Machine-learning estimates, not calculations

ML-predicted HSE06 hybrid DFT gives Re on Hf's site next to W on Hf's site in monoclinic HfO2 (P21/c) a binding energy (positive if they attract) (Re_Hf(-1) + W_Hf(-1) → Re_Hf–W_Hf(-2)) of 0.29 eV.
estimated HSE06 hybrid DFT gives a defect pair of C-site F and an interstitial Ni atom in 4H-SiC a binding energy (positive if they attract) (F_C(0) + Ni_i(-1) → F_C–Ni_i(-1)) of 2.26 eV.